A fitted model's guesses for real and hypothetical materials (not calculations):

[ML-r²SCAN+rVV10] Co2AuTa4S12 (space group No. 12): B = 31 GPa